| Formula | Symmetry | Theory | Static k value |
|---|---|---|---|
| hexagonal La3CuGeS7 | P63 | ML-DFT (r2SCAN) | 15.3 |